To the reader: each result here is what a machine-learned model estimates the named functional would give, not a calculation or measurement. Some random noise has been added.

Going by surrogate HSE06 hybrid DFT, the binding energy of the complex (neutral pair from neutral constituents, positive if bound) for the complex formed by Sn on the Si site and Ga on the Si site in zinc blende GeSi (alloy in an ordered configuration) should be 0.69 eV.
For a substitutional Re atom adjacent to a Fe interstitial defect in diamond cubic silicon, we find the surrogate HSE06 hybrid DFT binding energy (positive if they attract) (between neutral defects) to be about 1.8 eV.
For Cr_Ge-Cu_Ge in diamond-cubic germanium, the binding energy (positive if they attract) (between neutral defects) expected from surrogate HSE06 hybrid DFT is 0.2 eV.
Method: surrogate HSE06 hybrid DFT; property: binding energy (positive if they attract) (between neutral defects); structure: a gold–oxygen defect pair (Au_i–O_i) in diamond cubic Si; value: 0.6 eV.
Surrogate HSE06 hybrid DFT neutral-interstitial binding energy for a single ruthenium interstitial held at a cluster of one Si substituted next to a vacancy in Ge: 4.2 eV.
